{"formula": "Sc3AsO6", "sg": "R-3", "case": "neutral O vacancy", "xc": "ML-r2SCAN", "change of the net moment by a vacancy [μB]": -0.003}
{"formula": "Y8ZrN6", "sg": "R-3", "case": "neutral N vacancy", "xc": "ML-r2SCAN", "change of the net moment by a vacancy [μB]": 0.004}
{"formula": "monoclinic Sn3CO3", "sg": "P2_1/m", "case": "neutral O vacancy", "xc": "ML-r2SCAN", "change of the net moment by a vacancy [μB]": -0.001}
{"formula": "orthorhombic CaTeO3", "sg": "Pnma", "case": "neutral O vacancy", "xc": "ML-r2SCAN", "change of the net moment by a vacancy [μB]": -0.002}